Machine-learning estimates, not calculations

{"formula": "film of ZrTe3(001) [P2_1/m] on LaRh2(100) [Fd-3m]", "xc": "ML-estimated r2SCAN+rVV10", "ideal work of separation (W_sep) [J m⁻²]": 1.76}